Estimated by a model fitted to DFT

[surrogate r2SCAN+rVV10] orthorhombic Li₂PdO₂(001) on top of orthorhombic SrH₂(100): work of separation = 0.95 J/m²
[surrogate r2SCAN+rVV10] cubic ZrIr₃(111) on top of rhombohedral In₆WO₁₂(0001) (remark: this method failed a lab check: work of separation): work of separation = 1.87 J/m²
[surrogate r2SCAN+rVV10] trigonal SrMg₂As₂(10-11) on top of tetragonal Ag₄SiO₄(111): work of separation = 1.52 J/m²
[surrogate r2SCAN+rVV10] Os(0001)/Y₂SiO₅(−111) (remark: this method failed a lab check: a work of adhesion's change between two substrates): work of separation = 1.3 J/m²
[surrogate r2SCAN+rVV10] cubic LaMg(110) on top of cubic ZrMo₂(100): work of separation = 2.75 J/m²
[surrogate r2SCAN+rVV10] Ru(0001)/Si₂N₂O(110) (remark: this method failed its lab check): work of separation = 2.14 J/m²
[surrogate r2SCAN+rVV10] cubic LaTe(100) on top of cubic LaSn₃(110): work of separation = 1.13 J/m²
[surrogate r2SCAN+rVV10] TiO₂(100) [P4₂/mnm] on top of tetragonal ZnCN₂(100): work of separation = 0.46 J/m²
[surrogate r2SCAN+rVV10] Pm-3m AuZn(110) on F-43m AlSb(110) (remark: this method failed a lab check: work of separation): work of separation = 1.25 J/m²
[surrogate r2SCAN+rVV10] tetragonal Y₂BiO₂(103) on top of hexagonal VP(10-10): work of separation = 1.06 J/m²
[surrogate r2SCAN+rVV10] Cmcm YGe3(010) on R-3m CuGaO2(01-12) (remark: this method failed a lab check: work of separation): work of separation = 1.6 J/m²
[surrogate r2SCAN+rVV10] hexagonal ZrB₂(11-20) on top of cubic CaS(100) (remark: this method failed a lab check: work of separation): work of separation = 1.05 J/m²